tetragonal copper mercury aluminum telluride (CuHg2AlTe4) (I-42m), Ti_Al
functional: an ML model of the study of a defect (r2SCAN, against HSE06's band edges)
remark: further charges may be stable
defect formation enthalpy at mid-gap EF under the growth conditions most favourable to the defect: 0.85 eV

Ni(111) on YTaO4(010) (M′-fergusonite structure)
functional: ML-r2SCAN+rVV10 with HSE06 band edges
Schottky barrier height for electrons: 1.24 eV

CaZn2Sb2 (P-3m1), (01-14) surface
functional: ML-r2SCAN+rVV10
IP: 4.01 eV

monoclinic copper niobium molybdenum oxide (CuNbMoO6) (P2_1), (001) facet, from the bulk band edges
functional: ML-DFT (r2SCAN)
IP: 6.37 eV

amorphous Sb72S28
functional: ML-r2SCAN+D3
remark: a learned potential made the glass
estimated band gap Eg excluding band-tail states: 1.11 eV

a-Al2O3 with a Nb3Rh metal gate
functional: ML-DFT (r2SCAN)
remark: a learned potential made the glass
unrelaxed W_sep: 2.57 J/m²

orthorhombic indium aluminum chloride (In3AlCl6) (Cmc2_1), at 300 K
functional: ML-r2SCAN+rVV10
monoisotopic lattice thermal conductivity: 0.32 W m⁻¹ K⁻¹

monoclinic KTiAsP2O9 (P2_1/c)
functional: ML-DFT (r2SCAN)
average electron effective mass: 12.6 m_e

BaGdAgS3 (C2/m), (10-1) surface
functional: ML-r2SCAN+rVV10
IP: 4.73 eV

Y2Zr2O5Se2 (I4/mmm)
functional: ML-hybrid DFT (HSE06)
ε∞: 5.06

Os(0001)/MgWO4(010)
functional: ML-r2SCAN+rVV10 with HSE06 band edges
Schottky barrier height for electrons: 0.76 eV

junction between LaAlO3 and CaSnO3, strained to SrTiO3 (001)
functional: an ML model of a dielectric-dependent hybrid + SOC
remark: this method failed a lab check
valence-band offset (LaAlO3 minus CaSnO3): 0.78 eV

Li4As3NbO12 (R3), W on Nb's site, in the growth that favours it most
functional: ML-r2SCAN with HSE06 band edges
remark: further charges may be stable
defect formation energy with EF halfway between the VBM and CBM: -0.69 eV

rhombohedral sodium vanadium chloride (Na2VCl6) (R-3), (10-14) facet
functional: ML-r2SCAN+rVV10
surface energy γ: 0.21 J/m²

monoclinic Lu8Cu4Mn3FeO20 (Pm)
functional: ML-hybrid DFT (HSE06)
estimated band-gap energy: 2.42 eV

orthorhombic magnesium cadmium mercury sulfide (Mg3Cd3Hg2S8) (P2_12_12_1)
functional: ML-DFT (r2SCAN)
remark: without LO-TO splitting
ω_max(Γ): 369 cm⁻¹

CoAlPO4 (Pnma)
functional: ML-r2SCAN+U
shear modulus μ: 81 GPa

rhombohedral barium titanium fluoride (BaTiF6) (R-3)
functional: ML-r2SCAN+U+rVV10
average electron effective mass: 24.3 m_e

orthorhombic ScSb3S6 (Cmc2_1)
functional: ML-DFT (r2SCAN)
estimated band-gap energy: 1.56 eV

Ag(001) on TiSi-ended Ti5Si3(10−11) (Mn5Si3 structure)
functional: ML-r2SCAN+rVV10
remark: this method failed a lab check
interfacial cleavage energy: 2.32 J/m²

ML InSe contacted by Ti(10-11)
functional: ML-r2SCAN+rVV10 with HSE06 band edges
remark: this method failed a lab check
Schottky barrier height for electrons: 0.91 eV

rhombohedral zinc tin oxide (ZnSnO3) (R-3), Zn vacancy hopping, ion charge: 2, path: the easiest
functional: ML-r2SCAN on a learned potential's paths
migration barrier Em: 1.43 eV

cubic manganese vanadium oxide (Mn3VO4) (P-43m)
functional: ML-DFT (r2SCAN)
formation enthalpy: -1.97 eV/atom

monolayer Sb2Te3 on Ru(11-20)
functional: ML-r2SCAN+rVV10
unrelaxed work of adhesion: 4.24 J/m²

Cd2TeS (I-42d), S and Te on each other's sites, charge: 0
functional: ML-r2SCAN+rVV10
energy required to interchange two atoms on nearby lattice sites: -0.01 eV

cubic Nb3Ge(110) contact on tetragonal Th2N2Te(103)
functional: ML-r2SCAN+rVV10 with HSE06 band edges
remark: this method failed a lab check
Schottky barrier height for electrons: 0.60 eV

monoclinic La3InTe3P2S6 (P2_1), (102) facet, from the bulk band edges
functional: ML-r2SCAN+rVV10
IP: 5.18 eV

Tl in the Au matrix (T = 750 K)
functional: ML-DFT (r2SCAN)
free energy of solute segregation to grain boundaries: -0.37 eV

monoclinic lithium gold selenide (LiAuSe2) (C2/m)
functional: ML-r2SCAN+rVV10
formation enthalpy: -0.54 eV/atom

interface between V3Sb and 6H-SiC(000-1)
functional: ML-DFT (r2SCAN)
interface energy: 1.82 J/m²

monoclinic indium gallium copper oxide (In4Ga3Cu3O12) (P2/c)
functional: ML-r2SCAN+rVV10
isotopically pure average lattice thermal conductivity at 300 K (r2SCAN, BTE): 9.3 W m⁻¹ K⁻¹

Mg3ZnSe4 (P-43m), Er on Zn's site
functional: ML-r2SCAN+rVV10 with HSE06 band edges
remark: further charges may be stable; 4f levels left out
(0/+) CTL above the VBM: 3.21 eV